Estimated by a model fitted to DFT

At the ML-predicted HSE level, a pair made of the nitrogen interstitial and yttrium incorporated on the hafnium sublattice in monoclinic hafnium oxide shows a binding energy (positive if they attract) (Y_Hf(-1) + N_i(+1) → Y_Hf–N_i(0)) of 0.56 eV.